PtO4Al in Cmmm, orthorhombic by ML-r2SCAN => stiffness matrix element C33 539 GPa
LaPd6Cu6 in Immm, orthorhombic by ML-r2SCAN => Weiss constant θ 63 K
TeMoO6 in Amm2, orthorhombic by ML-r2SCAN => effective hole mass along the crystallographic c axis 2.34 m₀
SrLaSn6 in P4/mmm, tetragonal by ML-r2SCAN => F_vib(200 K) -29.5 meV/atom
Sc2H2Br3Cl in P3m1 by ML-r2SCAN+rVV10 => energy separation to the next conduction band 0.00 eV
ZnAuF5 in C2/c, monoclinic by ML-HSE06 => estimated fundamental gap including spin–orbit effects 3.68 eV
Sc2GeAsO6 in P-1, triclinic, at 300 K by ML-r2SCAN+U => coherences' conductivity κC as a percentage of total lattice thermal conductivity 11.3
FrCoI3 in C2/c, monoclinic by ML-r2SCAN+U+rVV10 => largest spin magnetic moment in an atom-centered sphere 2.64 Bohr magnetons
ZrMoN2 in P21/m by ML-r2SCAN => mean atomic volume 11.2 Å³ per atom
Ag2HgSiTe2Se2 in C2, monoclinic, (001) surface plane, from the bulk band edges by ML-r2SCAN+rVV10 => electron affinity 4.57 eV
Cu7In5 in P-1, triclinic by ML-r2SCAN => ε″ (interband, 3 eV) 10.1
Ti3InAl2 in P4/mmm, tetragonal by ML-r2SCAN => Poisson ratio 0.231